Estimates, from a fitted model

Columns: ML-estimated formation enthalpy [eV/at.]; ML-estimated Young's modulus [GPa]; ML-estimated total thermal conductivity [W/(cm K)]; ML-estimated melting point [K]
Sc0.9Ti0.1C0.94: -0.75 248 0.154 2428
LiH2FO (No. 221): -1.90 62 0.0355 611
WO4: -1.57 55 0.0395 667
Al3CrO6: -3.19 352 0.086 2384
NaEuF4: -3.81 79 0.0336 1241
MgNi3: -0.16 156 0.363 1413
Ag3K(MoO4)2: -1.48 36.0 0.0082 988
Na2Si29: -0.02 108 0.124 1245